Estimated by a model fitted to DFT

Calculations on La(111) deposited on ReB₂(112̄0) with estimated r2SCAN+rVV10 (remark: this method has passed no lab check, and failed one on pairs that react) yield a work of separation of 3.6 J/m².
Calculations on the monoclinic LaTaO₄(001)/trigonal Ho₂O₂Se(011̄1) interface with estimated r2SCAN+rVV10 yield a work of separation of 1.1 J/m².
Calculations on the orthorhombic NiGe(001)/ζ-Fe2N-type W₂C(010) interface with estimated r2SCAN+rVV10 yield a work of separation of 3.5 J/m².
With estimated r2SCAN+rVV10, we obtain for P63mc ZnO(0001)B on R-3m AgScO2(0001) a work of separation of 2.2 J/m².
With estimated r2SCAN+rVV10, we obtain for the tetragonal TaTe₄(100)/tetragonal CuGaSe₂(110) interface (remark: this method failed a lab check: work of separation) a work of separation of 0.3 J/m².
With estimated r2SCAN+rVV10, we obtain for the cubic Laves phase MgCu₂(110)/cubic CoAl(110) interface a work of separation of 3.3 J/m².
Calculations on Al3Sc(111) on SiC(10−10) (4H structure) with estimated r2SCAN+rVV10 (remark: this method failed its lab check) yield a work of separation of 3 J/m².
With estimated r2SCAN+rVV10, we obtain for Imma BaAg2(011) on P-3m1 SrMg2Sb2(10-11) (remark: this method failed a lab check: work of separation) a work of separation of 0.7 J/m².
With estimated r2SCAN+rVV10, we obtain for Fe(110) deposited on HfSi₂(101) (remark: this method has passed no lab check, and failed one on pairs that react) a work of separation of 4.4 J/m².
With estimated r2SCAN+rVV10, we obtain for CuZn(110) on ZnO(10−10) (wurtzite structure) (remark: this method failed a lab check: a work of adhesion's change between two substrates) a work of separation of 1.4 J/m².
Calculations on R-3m CdCN2(01-12) on P43212 ZnP2(001) with estimated r2SCAN+rVV10 yield a work of separation of 0.7 J/m².
Calculations on the hexagonal Co(0001)/hexagonal LaGa₂(101̄2) interface with estimated r2SCAN+rVV10 yield a work of separation of 2.7 J/m².